Surrogate-model predictions

Formula; Functional; Remark; Interfacial work of separation [J/m2]
P-6m2 molybdenum monocarbide (11-20)/P4_132 Ta3Al2C(110); surrogate r²SCAN+rVV10; -; 4.4
tin(100) in contact with lithium gallate (010); surrogate r²SCAN+rVV10; this method failed a lab check: a work of adhesion's change between two substrates; 0.9
Fm-3m lanthanum(111)/Fm-3m lanthanum antimonide (100); surrogate r²SCAN+rVV10; -; 1.5
Fm-3m silver(111)/Fm-3m dirhodium phosphide (111); surrogate r²SCAN+rVV10; -; 2.2
Pm-3m HoTl(100) on I4/m Zr5Te4(100); surrogate r²SCAN+rVV10; -; 1.6
Pnma Ni2Si(101) on I-42d MgSiAs2(110); surrogate r²SCAN+rVV10; this method failed a lab check: work of separation; 2.1
Pd(001) on SrF2(110) (fluorite structure); surrogate r²SCAN+rVV10; this method failed a lab check: a work of adhesion's change between two substrates; 0.6
P213 CoSi(100) on Cmcm HfGe2(010); surrogate r²SCAN+rVV10; -; 3
Pbca palladium diselenide (001)/Fm-3m calcium sulfide (100); surrogate r²SCAN+rVV10; -; 0.5
platinum(001) in contact with B-terminated niobium diboride (0001); surrogate r²SCAN+rVV10; this method has passed no lab check, and failed one on pairs that react; 4.7
Pmmn Ag3Sn(021)/Pm-3m TiTc(110); surrogate r²SCAN+rVV10; -; 3
Im-3m Ta(110) on I-42m V3S(110); surrogate r²SCAN+rVV10; -; 4.1
I-4 Ni3P(110) on Pm-3m RuAl(110); surrogate r²SCAN+rVV10; -; 3.4
Fm-3m iridium(111)/C2/m indium germanate (010); surrogate r²SCAN+rVV10; this method failed a lab check: work of separation; 1.7
Pm-3m HoTl(110)/F-43m ScPdSb(110); surrogate r²SCAN+rVV10; this method failed a lab check: work of separation; 2.1
Pm-3m potassium zinc fluoride (100)/Pnnm bismuth oxysulfide (011); surrogate r²SCAN+rVV10; -; 0.7
Fm-3m mercury polonide (100)/Pm-3m VTc(110); surrogate r²SCAN+rVV10; -; 2.5
Fm-3m scandium arsenide (100)/Pm-3m TaIr3(111); surrogate r²SCAN+rVV10; -; 2.8
Fm-3m rhodium(110)/Pnma germanium selenide (001); surrogate r²SCAN+rVV10; this method failed a lab check: work of separation; 2.6
potassium(110) in contact with hafnium carbide (110); surrogate r²SCAN+rVV10; this method has passed no lab check, and failed one on pairs that react; 1.2
I4/mmm hafnium dihydride (101)/Pm-3m YPd3(111); surrogate r²SCAN+rVV10; -; 2.7
P6/mmm yttrium diboride (10-11)/Fm-3m scandium monosulfide (100); surrogate r²SCAN+rVV10; -; 1.4
Cmcm scandium monogermanide (010)/Fd-3m HfMo2(110); surrogate r²SCAN+rVV10; -; 3
P4/nmm barium hydride iodide (001)/Fm-3m lead sulfide (100); surrogate r²SCAN+rVV10; -; 0.2